Rough figures, taken from calculations and perturbed at random

{"formula": "polar orthorhombic HfO2", "case": "Cu(i)(+1)", "xc": "approximate r2SCAN", "long-range migration barrier (along [0 0 1]) [eV]": 1.28}
{"formula": "rock-salt TiC", "case": "Au_Ti bound to a nearest-neighbour Ti vacancy", "xc": "approximate r2SCAN", "remark": "The search reached its limit of time before it had tried every likely hop, so a lower path is likelier than usual; The C atoms round a vacancy of Ti can bond to each other in many ways, of which a search meets only some", "migration barrier (in all three dimensions) [eV]": 6.4}
{"formula": "zinc-blende AlAs", "case": "nearest-neighbor pair of interstitial H and a Be_Al substitution", "xc": "approximate HSE06", "binding energy with pair and constituents neutral [eV]": 2.31}
{"formula": "4H-SiC", "case": "first-neighbour pair formed by Mg occupying one Si site and substitutional Mg on the Si site", "xc": "approximate HSE06", "remark": "Mg_Si–Mg_Si can rearrange into a lower defect", "location of ε(-2/-3) above the valence band edge [eV]": 1.54}
{"formula": "wurtzite GaN", "case": "Be substituting for Ga paired with a Mg atom occupying a Ga site", "xc": "approximate HSE06", "remark": "the host may rearrange around Be_Ga–Mg_Ga(+1)", "binding energy for Be_Ga(0) + Mg_Ga(0) + h⁺ → Be_Ga–Mg_Ga(+1) [eV]": 0.35}
{"formula": "α-Al2O3", "case": "nearest-neighbor pair of Mg substituting for Al and Cl replacing an O atom", "xc": "approximate HSE06", "binding energy with pair and constituents neutral [eV]": 8.83}
{"formula": "MgO", "sg": "Fm-3m", "case": "Li migration by the vacancy mechanism, rock-salt, on Mg's site, paired with a vacancy of Mg, charge -3", "xc": "approximate r2SCAN", "remark": "The guest and the vacancy have formal charges of one sign, so they may repel, and be kept together only by the definition", "hopping barrier for long-range diffusion (in all three dimensions) [eV]": 1.44}
{"formula": "SiGe", "sg": "F-43m", "case": "interstitial Zn diffusion, ordered zinc-blende, charge 0", "xc": "approximate r2SCAN", "long-range migration barrier (in all three dimensions) [eV]": 1.04}